Surrogate-model predictions for known or invented materials (not first-principles results)

Calculations on Ba3Gd2I24Rb6U3 [P-1] with ML-r2SCAN+rVV10 yield a separation between the lowest conduction band and the next one of the same spin of 0.03 eV.

Calculations on F2FeMgNbO4 [Pm] with ML-r2SCAN+U yield a single-crystal elastic constant C44 of 68.3 GPa.

Calculations on As2TeY3 [Immm] with ML-r2SCAN+rVV10 yield an estimated energy gap including spin-orbit interaction of 0.00 eV.

Calculations on substitutional aluminum on the tin site in AcAsP6SnZn [P-1] (at the chemical potential limit most favorable to the defect) with ML-r2SCAN with HSE06 band edges (remark: further charges may be stable) yield an energy of formation for net charge +1 with the electron chemical potential at the VBM of 1.00 eV.

Calculations on RuNiB2 [P21/m] with ML-DFT (r2SCAN) yield a saturation magnetization of 0.017 T.

With ML-DFT (r2SCAN), we obtain for C5H5BBrNO2 [P2_1/c] a lattice contribution to the permittivity ε_latt of 1.38.

Calculations on Ge6Rh4Sr [P-6m2] with ML-DFT (r2SCAN) yield a cohesive energy including spin-orbit coupling of 4.72 eV/atom.

With ML-DFT (r2SCAN), we obtain for Zr3Rh3In2 [Cmcm] a highest plasma frequency ωp in any direction of 3.55 eV.

Calculations on BaLa3Li9 [C2/m] with ML-DFT (r2SCAN) yield an electronic density of states at the Fermi level N(EF) of 0.68 per eV per atom.

With ML-r2SCAN+rVV10, we obtain for NaAgSiS3 [Cc] an energy spacing of the two uppermost valence bands of 0.221 eV.

Calculations on Al6Ca6Rh3Sr7 [R3m] with ML-DFT (r2SCAN) yield an atomic volume of 32.8 Å³ per atom.

With ML-DFT (r2SCAN), we obtain for La14NiP7Pt12 [I4/mmm] a volume-normalized absorption cross section of a small nanosphere in water (400–700 nm) of 13.8 μm²/μm³.